## vanadium gold oxide V₂Au₄O₁₁ [P1, triclinic], O vacancy diffusion, ion charge: -2, path: the easiest
ML-r2SCAN on a learned potential's paths results
E_m: 1.0 eV

## spinel magnesium orthogermanate, Mg vacancy diffusion, ion charge: 2, path: the easiest
ML-HSE06 on a learned potential's paths results
E_m: 0.8 eV

## palladium indium selenide Pd₅InSe [P4/mmm, tetragonal], Seᵢ migration, path: the easiest
ML-r2SCAN on a learned potential's paths results
E_m: 1.2 eV

## SnNbO3 [C2/c], O migration by the vacancy mechanism, path: the easiest
ML-r2SCAN on a learned potential's paths results
E_m: 0.8 eV

## InSb [F-43m], In migration by the vacancy mechanism, charge: 3, path: the easiest
ML-r2SCAN+rVV10 on a learned potential's paths results
E_m: 1.3 eV

## indium monoselenide [P6₃/mmc, hexagonal], In vacancy diffusion, ion charge: 2, path: the easiest
ML-HSE06 on a learned potential's paths results
E_m: 1.0 eV

## MgWSiN4 [I-4], N migration by the vacancy mechanism, charge: -3, path: the easiest
ML-r2SCAN on a learned potential's paths results
E_m: 1.5 eV

## niobium ruthenium palladium boride Nb₂Ru₅PdB₂ [P4/mbm, tetragonal], Ruᵢ migration, path: the easiest
ML-r2SCAN on a learned potential's paths results
E_m: 0.6 eV

## indium aluminum chromium sulfide InAl₂CrS₆ [P222, orthorhombic], Cr vacancy diffusion, ion charge: 1, path: the easiest
ML-r2SCAN on a learned potential's paths results
E_m: 2.0 eV

## hafnium(IV) nitride [Pnma, orthorhombic], N vacancy diffusion, ion charge: -3, path: the easiest
ML-HSE06 on a learned potential's paths results
E_m: 1.7 eV

## BeP2 [C2/c], Be migration by the interstitial mechanism, charge: 2, path: the easiest
ML-HSE06 on a learned potential's paths results
E_m: 0.5 eV

## CoGeTe [Pc, monoclinic], Ge vacancy diffusion, ion charge: 2, path: the easiest
ML-r2SCAN+rVV10 on a learned potential's paths results
E_m: 1.5 eV